compound & space group & theory & bulk modulus [GPa] \\
\hline
IrTi$_{2}$O$_{6}$ & P4$_{2}$/mnm & ML-DFT (r2SCAN) & 256 \\
Bi$_{4}$Y & P2$_{1}$3 & ML-DFT (r2SCAN) & 42.7 \\